Compound, Theory, Remark, Conduction band discontinuity ΔEc (positive if higher in the second layer) [eV]
"AlSb–Cd0.75Mg0.25Se0.9375Te0.0625 heterointerface, strained to InAs (001)", ML-HSE06 + spin-orbit coupling, this method failed a lab check, -1.0
Al0.375Ga0.625Sb/In0.5Al0.5As0.5Sb0.5 on GaSb(001), ML-HSE06 + spin-orbit coupling, this method failed a lab check, -0.4
"In0.375Ga0.625As0.4375Sb0.5625–InP heterointerface, strained to In0.5625Ga0.4375As0.8125Sb0.1875 (001)", ML-HSE06 + spin-orbit coupling, this method failed a lab check, 0.0
"AlGaSb (Al content 50%)–AlGaSb (Al content 31.25%) heterointerface, strained to GaSb (001)", ML-HSE06 + spin-orbit coupling, this method failed a lab check, -0.1
In0.1875Al0.8125As0.75P0.25/Hg0.125Mg0.875S on In0.875Al0.125P(110), ML-HSE06 + spin-orbit coupling, this method failed a lab check, -0.3
In0.75Al0.25As0.9375Sb0.0625/In0.0625Al0.9375As0.1875Sb0.8125 on In0.375Ga0.625Sb(001), ML-HSE06 + spin-orbit coupling, this method failed a lab check, 1.0
GaAs/In0.25Al0.75As0.25P0.75 on Ge(110), ML-HSE06 + spin-orbit coupling, this method failed a lab check, 0.0
"CdSTe (Te content 6.25%)–In0.875Ga0.125As0.0625P0.9375 heterointerface, strained to MgSe (110)", ML-HSE06 + spin-orbit coupling, this method failed a lab check, 0.1
"In0.6875Ga0.3125As0.5625P0.4375–AlAsSb (Sb content 43.75%) heterointerface, strained to InSb (001)", ML-HSE06 + spin-orbit coupling, this method failed a lab check, 0.8
"AlAsSb (Sb content 12.5%)–In0.875Ga0.125As0.6875Sb0.3125 heterointerface, strained to In0.275Al0.725As (110)", ML-HSE06 + spin-orbit coupling, this method failed a lab check, -0.6
"InGaAs (In content 31.25%)–AlAsSb (Sb content 62.5%) heterointerface, strained to AlP0.5625Sb0.4375 (001)", ML-HSE06 + spin-orbit coupling, this method failed a lab check, 0.6
"AlGaAs (Al content 81.25%)–Al0.5625Ga0.4375As0.875P0.125 heterointerface, strained to GaAs (001)", ML-HSE06 + spin-orbit coupling, this method failed a lab check, 0.1